Output of a DFT surrogate for materials that may not exist:

Ca2CuIn (space group C2/m, no. 12) by ML-DFT-r2SCAN => plasma frequency 3.68 eV
AgSc(CO3)2 (space group C2/c, no. 15), Al(Sc) by ML-r2SCAN with HSE06 band edges (remark: further charges may be stable) => transition level above valence band (0/-1) 4.24 eV
NaBa2NpO6 (space group P-1, no. 2) by ML-DFT-r2SCAN => bulk modulus 76 GPa
matlockite-type BaHCl by ML-r2SCAN+rVV10 => hole mass 1.53 m_e
tetragonal SnO2 (100) grown on trigonal Ge3N4 (10-10) by ML-r2SCAN+rVV10 (remark: this method failed a lab check) => work of separation 1.63 J/m²
amorphous As29Sb23Se48 by ML-DFT-r2SCAN (remark: a learned potential made the glass) => static dielectric constant 19.0
CuGa3P4 (space group I-42m) by ML-DFT-r2SCAN => bulk modulus 88 GPa
Li2SrGeSe4 (space group I-42m, no. 121) by ML-r2SCAN+rVV10 => shear modulus 21.4 GPa